These calculated values have been blurred a little, so none is exact.

In approximate hybrid DFT (HSE06), the hole barrier from In₀.₅Al₀.₅P into In₀.₅Ga₀.₅P associated with the interface of In0.5Al0.5P on In0.5Ga0.5P(001) is -0.35 eV.
The entry for the interface of InAs on GaSb(001) records the approximate hybrid DFT (HSE06) hole barrier from InAs into GaSb as -0.41 eV.
Question: For the junction formed by a layer of Ge on (001)-oriented Si, what is the hole barrier from Ge into Si in approximate hybrid DFT (HSE06)? Answer: about 0.99 eV.
The approximate DFT (r2SCAN) functional places the hole barrier from Si₀.₇₅Ge₀.₂₅ into Si for the heterojunction formed by Si₀.₇₅Ge₀.₂₅ on (110)-oriented Si (remark: the alloy is an ordered stand-in) at 0.08 eV.
Based on approximate hybrid DFT (HSE06), the hole barrier from Si₀.₅Ge₀.₅ into Si for the interface of Si0.5Ge0.5 on Si(001) (remark: the alloy is an ordered stand-in) is estimated at about 0.35 eV.
Turning to the interface of Si on Si0.75Ge0.25(001) (remark: the alloy is an ordered stand-in), the approximate hybrid DFT (HSE06) hole barrier from Si into Si₀.₇₅Ge₀.₂₅ amounts to -0.22 eV.
Property: hole barrier from Si₀.₅Ge₀.₅ into Si; system: the interface of Si0.5Ge0.5 on Si(111) (remark: the alloy is an ordered stand-in); approximate DFT (r2SCAN) value: 0.46 eV.
Within the approximate DFT (r2SCAN) approximation, the hole barrier from GaAs into Ge for the interface of GaAs on Ge(110) takes the value -0.69 eV.
This section concerns the interface of Si on Si0.75Ge0.25(001) (remark: the alloy is an ordered stand-in), whose hole barrier from Si into Si₀.₇₅Ge₀.₂₅ in approximate DFT (r2SCAN) is 0.0 eV.
In the approximate hybrid DFT (HSE06) description of the interface of Ge on Si(001), the hole barrier from Ge into Si is about 1.15 eV.
For the hole barrier from Si₀.₅Ge₀.₅ into Si for the heterojunction formed by Si₀.₅Ge₀.₅ on (111)-oriented Si (remark: the alloy is an ordered stand-in), the approximate DFT (r2SCAN) value is about 0.3 eV.
